Approximate values from a learned model for materials that may not exist.

Ti2WZn (space group P4/mmm) by ML-r²SCAN => 550 nm reflectance 53 %
Cr4Ge3 (space group Cmcm) by ML-r²SCAN => magnitude of the spin polarization at the Fermi level 1 %
orthorhombic Ca2ZnMoN4 (space group No. 59) by ML-r²SCAN with spin–orbit coupling => SOC-induced conduction-band spin splitting 0 meV
Ag4(SeO4)Te (space group P213) by ML-r²SCAN => F_vib(200 K) 13 meV per atom